Task: estimate the ML-r2SCAN result for orthorhombic YMg<sub>3</sub>Ni<sub>2</sub>Sn<sub>3</sub> [Pmn2<sub>1</sub>].
Answer: modulus of hydrostatic compression 75 GPa